ML estimates for materials that may not exist.

* SiPt5 (C2/m): ML-r2SCAN meta-GGA solar-weighted absorptance of an optically thick sample 32.8 %
* LiCa2TaN3F (Pbca): ML-r2SCAN shifted to the HSE06 gap 589 nm absorption coefficient due to k-conserving transitions 0.0 per μm
* Mg3Co20Ge19 (Pmm2): ML-r2SCAN meta-GGA second-order elastic constant C44 84.2 GPa
* Au(001) on Al-ended V2AlC(0001) (211 MAX structure): ML-r2SCAN+rVV10 (remark: this method failed a lab check) W_ad (capped at 2γ_metal) 2.82 J m-2
* KNa4AsSe8 (Pca21): ML-HSE06 hybrid DFT estimated band gap including spin-orbit coupling 1.85 eV
* Ca3La6Al6Cu4Ag2 (Immm): ML-r2SCAN meta-GGA reflectance at a wavelength of 650 nm 59.7 %
* HgGa4P4Se (R3m), missing Ga atom (VGa): ML-HSE06 hybrid DFT (remark: further charges may be stable) (0/1-) level's depth below the conduction band minimum 1.28 eV
* Ti6Pb3O2Zn (C2/m): ML-r2SCAN meta-GGA plasma frequency along the direction where it is lowest 1.62 eV
* EuCaCdSb2 (Cmc21): ML-r2SCAN+rVV10 and r2SCAN second-order elastic constant C13 25 GPa
* CdGeO3 (Pnma), missing O atom (VO): ML-r2SCAN, against HSE06's band edges ionisation energy of the defect's deepest level with respect to the closer band edge 0.53 eV
* MgAl2HfN4(010) (Pc), from the bulk band edges: ML-r2SCAN meta-GGA electron affinity (EA) 1.11 eV
* Sr2HfH8 (Immm), at a temperature of 300 K: ML-r2SCAN meta-GGA polycrystalline lattice thermal conductivity (100 nm grain size) 5.1 W/mK
* Sn(AsO4)Cl (C2/c): ML-r2SCAN meta-GGA modulus of elasticity 71 GPa
* Al2MoO6 (P-31m): ML-r2SCAN meta-GGA E_b (electron polaron) 276 meV
* ordered Hf1.5Zr0.5Co (R-3m): ML-r2SCAN meta-GGA μ_0M_s 0.011 T
* ordered Cr2SbTe0.5S0.5 (P2/m): ML-r2SCAN meta-GGA Ranganathan–Ostoja-Starzewski anisotropy index 0.72